Neural-network predictions for real and hypothetical materials (not calculations).

At the ML-RPBE level, the (110) surface of YAlB4 (P4/mmm) shows a DFT-RPBE adsorption energy E$_{ads}$ of N of -1.32 eV.

At the ML-r2SCAN level, Ca1 Cu10 Sr1 (Pmmm) shows an enthalpy of formation of -0.05 eV/atom.

At the ML-r2SCAN+rVV10 level, monolayer h-BN on NiTe2 shows a W$_{ad}$ (unrelaxed) of 0.25 J/m2.

According to ML-r2SCAN+rVV10, a-(In$_2$O$_3$)$_{0.266}$(SiO$_2$)$_{0.418}$(SnO$_2$)$_{0.316}$ (remark: a learned potential made the glass) has a Young's modulus of elasticity of 95 GPa.

At the ML-r2SCAN level, a-(Ga$_2$O$_3$)$_{0.495}$(In$_2$O$_3$)$_{0.374}$(ZnO)$_{0.131}$ (remark: a learned potential made the glass) shows a static relative permittivity ε$_r$ of 13.6.

At the ML-r2SCAN level, Ga1 O6 Rh3 (R3) shows a r2SCAN high-frequency relative permittivity of 9.6.

At the ML-r2SCAN level, As19 Fe6 (C2/m) shows a shear modulus G of 87 GPa.

At the ML-r2SCAN level, the (001) surface of GaTi2PO8 (P2/m) shows a valence band maximum below the vacuum level of 8.08 eV.